# Neural-network predictions for real and hypothetical materials (not calculations)

cubic GaZnPtRh (space group F-43m), neutral vacant zinc site, zinc chemical potential at its upper limit by ML-r²SCAN => E$_{form}$ 0.66 eV
trigonal SnAc$_2$H$_2$ (space group P-3m1) by ML-r²SCAN+rVV10 => effective mass (holes) 0.52 m_e
NiAl(110)/1L Bi$_2$Te$_3$ contact by ML-r²SCAN+rVV10 with HSE06 band edges (remark: this method failed a lab check) => n-type barrier height -0.73 eV
AgInS$_2$(110) (I-42d)/Gd$_3$NbO$_7$(010) (Cmcm) stack by ML-r²SCAN+rVV10 (remark: this method failed a lab check) => W$_{sep}$ 1.05 J/m²
tetragonal SnNi$_5$As (space group I4/mmm), (001) surface plane by ML-RPBE => DFT-RPBE OH adsorption energy 0.29 eV
tetragonal PtMo$_2$Hf$_3$ (space group P4/mmm) by ML-r²SCAN => estimated band-gap energy 0.00 eV
4H-SiC(000-1)/TiRu interface by ML-r²SCAN with HSE06 band edges (remark: this method failed a lab check) => n-type barrier height 1.71 eV
amorphous Zr59Hf41 oxynitride with 45% N by ML-r²SCAN with HSE06's shift (remark: a learned potential made the glass; this method failed a lab check) => estimated Tauc-plot optical bandgap 3.13 eV
monoclinic Tl$_3$K$_2$TeO$_6$ (space group C2/m) by ML-r²SCAN => effective mass (holes) 1.61 m_e
LaV3O9 (space group P21/m), Br on O's site by an ML model of the study of a defect (r²SCAN, against HSE06's band edges) (remark: further charges may be stable) => formation energy of the defect with the Fermi level at mid-gap, under growth conditions that favour it 1.19 eV
tetragonal Mo$_2$KFr$_3$O$_8$ (space group P4$_2$bc) by ML-r²SCAN => electron effective mass m* 1.92 m_e
interface of LaScO$_3$ with LaGa$_{0.75}$In$_{0.25}$O$_3$, strained to CaZr$_{0.5}$Sn$_{0.5}$O$_3$ (001) by an ML model of a dielectric-dependent hybrid+SOC (remark: this method failed a lab check) => CBM of LaGa$_{0.75}$In$_{0.25}$O$_3$ relative to LaScO$_3$ -0.82 eV
monoclinic In$_2$BaO$_4$ (space group P2$_1$/m), rubidium atom occupying a barium lattice site by ML-DD-RSH-CAM (remark: further charges may be stable) => ε(1+/0) − E$_v$ 1.04 eV
CaMgF6 (space group R-3) by ML-r²SCAN => bulk modulus K 17.9 GPa
triclinic Bi$_4$Ba$_8$O$_{17}$ (space group P1), (1-10) surface plane by ML-r²SCAN => E$_{surf}$ 0.64 J/m²
V$_3$Sc electrode on a-ZrO$_2$ by ML-r²SCAN (remark: a learned potential made the glass) => work of separation with slabs frozen at the interface geometry 4.43 J/m²